BaCaNiH6 [P4] by ML-r²SCAN -> ε_s 13
LaOS(110)/GaAs(111)A, lattice match 3 by ML-r2SCAN+rVV10 with HSE06 band edges -> valence-band edge of LaOS above that of GaAs -0.4 eV
Mg(10-11)/monoclinic BiVO4(010) interface by ML-r2SCAN+rVV10 with HSE06 band edges (remark: this method failed a lab check) -> electron barrier height 0.2 eV
(100)-oriented V10Ga3N7 surface [P4bm] by an ML model of the study of adsorption in HSE06+D4 (starting from r2SCAN's structures) -> E_ads(H) from HSE06+D4 -0.7 eV
HfSi deposited on amorphous ZrO2, interfacial oxygen 7 nm⁻² by ML-r²SCAN (remark: a learned potential made the glass; this method failed a lab check) -> effective work function of the metal on the dielectric 3.7 eV
crystalline AuPd deposited on amorphous ZrO2, interfacial oxygen 2 nm⁻² by ML-r²SCAN (remark: a learned potential made the glass; this method failed a lab check) -> effective work function of the metal on the dielectric 5.7 eV
Al0.8125Ga0.1875As/HgTe on Ge(001) by ML-HSE06 + spin-orbit coupling (remark: this method failed a lab check) -> conduction-band edge of HgTe above that of Al0.8125Ga0.1875As -0.9 eV
amorphous Zr48Hf33Ta19 oxide by ML-r2SCAN+rVV10 (remark: a learned potential made the glass) -> formation energy relative to the pure elements -3.6 eV per atom